Machine-learning estimates, not calculations

We ran estimated r2SCAN+rVV10 on a Pd(111) coating on Al-terminated Ti₂AlN(0001) (211 MAX structure) (remark: this method has passed no lab check, and failed one on pairs that react) and found that its ideal work of separation (W_sep) is 4.6 J m-2.
When fcc Ag(100) deposited on tetragonal WSi₂(101) is calculated with estimated r2SCAN+rVV10, the separation work is 2.3 J m-2.